At the ML-r²SCAN level, tetragonal Ca₂TeF₂ in I4/mmm, no. 139 (300 K) shows an isotopically pure lattice thermal conductivity of 3.8 W/(m K). At the ML-r²SCAN level, NdScO3 in Pnma (at 300 K) shows an isotopically pure lattice thermal conductivity of 5.4 W/(m K). At the ML-r2SCAN+rVV10 level, orthorhombic SnHgLi₂Se₄ in Pmn2₁, no. 31 (300 K) shows an isotopically pure lattice thermal conductivity of 1.33 W/(m K). At the ML-r²SCAN level, SiTePd2O6 in P63cm (at 300 K) shows an isotopically pure lattice thermal conductivity of 11.8 W/(m K). According to ML-r²SCAN, monoclinic NaLa₂O₆As in P2/c, no. 13 (temperature: 300) has a mean lattice thermal conductivity with one isotope of each element at 300 K by the Boltzmann equation in r2SCAN of 3.10 W/(m K). At the ML-r²SCAN level, SrAl2O4 in P63 (at 300 K) shows an isotopically pure lattice thermal conductivity of 1.56 W/(m K). At the ML-r²SCAN level, tetragonal InZnBS₄ in I4̄, no. 82 (300 K) shows an isotopically pure lattice thermal conductivity of 9.4 W/(m K). According to ML-r2SCAN+U, triclinic WCs₃Cl₂F₆ in P1̄, no. 2 (300 K) has an isotopically pure lattice thermal conductivity of 0.49 W/(m K). According to ML-r²SCAN, tetragonal SnZn₂As₂Te in I4̄m2, no. 119 (temperature: 300) has a mean lattice thermal conductivity with one isotope of each element at 300 K by the Boltzmann equation in r2SCAN of 14.8 W/(m K). At the ML-r²SCAN level, tetragonal IrPbSr₂O₆ in I4/m, no. 87 (300 K) shows an isotopically pure lattice thermal conductivity of 1.73 W/(m K). At the ML-r2SCAN+U level, trigonal Mo₄Tl₂O₁₃ in P31c, no. 159 (300 K) shows an isotopically pure lattice thermal conductivity of 0.92 W/(m K). At the ML-r²SCAN level, monoclinic CuK₂Si₄O₁₀ in P2₁/c, no. 14 (temperature: 300) shows a mean lattice thermal conductivity with one isotope of each element at 300 K by the Boltzmann equation in r2SCAN of 1.30 W/(m K). At the ML-r2SCAN+rVV10 level, cubic TaOI₂ in I4̄3d, no. 220 shows a mean lattice thermal conductivity with one isotope of each element at 300 K by the Boltzmann equation in r2SCAN of 8.4 W/(m K). At the ML-r2SCAN+rVV10 level, triclinic SnUY₂Ba₄P₈ in P1̄, no. 2 (300 K) shows an isotopically pure lattice thermal conductivity of 3.3 W/(m K). According to ML-r2SCAN+rVV10, orthorhombic Ni₃K₂S₄ in Fddd, no. 70 has a mean lattice thermal conductivity with one isotope of each element at 300 K by the Boltzmann equation in r2SCAN of 2.66 W/(m K). According to ML-r²SCAN, AcZnSnH in P3m1 (temperature: 300) has a mean lattice thermal conductivity with one isotope of each element at 300 K by the Boltzmann equation in r2SCAN of 6.7 W/(m K). According to ML-r²SCAN, CsKLa2Si2O8 in P-1 (temperature: 300) has a mean lattice thermal conductivity with one isotope of each element at 300 K by the Boltzmann equation in r2SCAN of 1.65 W/(m K). At the ML-r2SCAN+U+rVV10 level, tetragonal CoTl₃Cl₅ in I4/mcm, no. 140 (300 K) shows an isotopically pure lattice thermal conductivity of 0.39 W/(m K). At the ML-r2SCAN+rVV10 level, triclinic YAcSrSi₂S₈ in P1̄, no. 2 (300 K) shows an isotopically pure lattice thermal conductivity of 0.89 W/(m K). At the ML-r²SCAN level, orthorhombic InNaSb₂ in P2₁2₁2₁, no. 19 shows a mean lattice thermal conductivity with one isotope of each element at 300 K by the Boltzmann equation in r2SCAN of 0.84 W/(m K). At the ML-r2SCAN+U level, rhombohedral FeF₃ (ferric fluoride) in R3̄c, no. 167 (300 K) shows an isotopically pure lattice thermal conductivity of 7.6 W/(m K). At the ML-r²SCAN level, monoclinic AgNb₄Sr₃NaBa₃O₁₈ in Cm, no. 8 (300 K) shows an isotopically pure lattice thermal conductivity of 1.80 W/(m K). At the ML-r2SCAN+U level, rhombohedral Co₃NiCaO₈ in R3̄m, no. 166 (300 K) shows an isotopically pure lattice thermal conductivity of 17.7 W/(m K). At the ML-r²SCAN level, trigonal Al₇In₇ScAgO₂₄ in P3m1, no. 156 (300 K) shows an isotopically pure lattice thermal conductivity of 6.4 W/(m K). According to ML-r²SCAN, LiMgPdSn-type AlCoFeTi (temperature: 300) has a mean lattice thermal conductivity with one isotope of each element at 300 K by the Boltzmann equation in r2SCAN of 80 W/(m K). At the ML-r²SCAN level, KBe4P3 in Cmcm (temperature: 300) shows a mean lattice thermal conductivity with one isotope of each element at 300 K by the Boltzmann equation in r2SCAN of 9.1 W/(m K). At the ML-r²SCAN level, triclinic Cu₃LaCa₈PoS₁₀ in P1, no. 1 (300 K) shows an isotopically pure lattice thermal conductivity of 1.95 W/(m K). According to ML-r2SCAN+rVV10, tetragonal Be₄CsP₃ in P4/mmm, no. 123 (temperature: 300) has a mean lattice thermal conductivity with one isotope of each element at 300 K by the Boltzmann equation in r2SCAN of 9.9 W/(m K). At the ML-r²SCAN level, monoclinic Ti₂₀Ca₃SrO₄₄ in P2₁/c, no. 14 shows a mean lattice thermal conductivity with one isotope of each element at 300 K by the Boltzmann equation in r2SCAN of 2.00 W/(m K). At the ML-r²SCAN level, monoclinic Sr₃(PO₄)₂ (tristrontium phosphate) in C2/c, no. 15 shows a mean lattice thermal conductivity with one isotope of each element at 300 K by the Boltzmann equation in r2SCAN of 1.52 W/(m K). According to ML-r2SCAN+U, rhombohedral Ga₂MnZnO₆ in R3, no. 146 (300 K) has an isotopically pure lattice thermal conductivity of 8.5 W/(m K). At the ML-r²SCAN level, rhombohedral SnTm₃S₆ in R3̄, no. 148 (300 K) shows an isotopically pure lattice thermal conductivity of 3.05 W/(m K).